At the ML-r2SCAN, quasi-harmonic to first order level, Mg9Ba8Na7 (R-3m) shows an αV/3 at room temperature (r2SCAN) of 27.4 ppm/°C.
At the ML-HSE06 hybrid DFT level, SnSr2Ba2SbTe (P1) shows a predicted E_gap of 0.84 eV.
According to ML-HSE06 hybrid DFT, Sn4MoWO12 (P1) has a clamped-ion dielectric permittivity ε(∞) of 5.37.
At the ML-r2SCAN meta-GGA level, a (112) slab of Bi2SnBa (I4/mmm) shows an electron work function of 3.55 eV.
According to ML-r2SCAN+rVV10, the I4mm BaSrTi2O6(100) [perovskite (110)]/Fd-3m C(110) interface, lattice match 4 (remark: this method failed a lab check) has an interface separation energy of 1.86 J/m².
At the ML-HSE06 + SOC level, the InAlN (In fraction 0.25)/InN interface grown on GaN(10−10) (remark: this method failed a lab check) shows a ΔEc (second layer relative to the first layer) of -1.28 eV.
At the ML-r2SCAN+rVV10 with HSE06 band edges level, I41/a SrWO4(001) on Pnma LaAsTe(100) shows a ΔEv (film relative to the substrate) of -5.16 eV.
At the ML-r2SCAN+U level, LiVO3 (Cmcm) shows a direction-averaged coefficient of linear thermal expansion (CLTE) at room temperature of 17.7 ppm/°C.
At the ML-r2SCAN+rVV10 level, Na15SrO(CN2)7(OH) (Cm) shows a predicted E_gap of 3.63 eV.
According to an ML model of the study of adsorption in HSE06+D4 (starting from r2SCAN's structures), a (001) slab of Ir2CuAcS4 (C2) has an adsorption energy of oxygen from HSE06 with the D4 dispersion correction of 0.58 eV.
According to ML-r2SCAN+rVV10, Fr2PoBr4Cl2 (Pnnm) has a predicted E_gap of 2.94 eV.
According to ML-r2SCAN+rVV10, TiN(001)/LiYF4(101) (remark: this method failed a lab check) has a work of interfacial separation per unit area of 0.71 J/m².
According to ML-r2SCAN meta-GGA, a (01-12) slab of huntite-type GdGa3B4O12 has a surface energy per unit area of 1.12 J/m².
At the ML-r2SCAN+rVV10 level, a (001) slab of GaCuICl3 (P1) shows a surface energy per unit area of 0.19 J/m².
At the ML-r2SCAN with HSE06 band edges level, Ag3Sn on N-terminated diamond(001) (remark: this method failed a lab check) shows an electron injection barrier of 3.32 eV.
According to ML-r2SCAN+rVV10, PbO-SiO2 glass (44 mol% SiO2, balance PbO) (remark: a learned potential made the glass) has a Young's modulus of 40.5 GPa.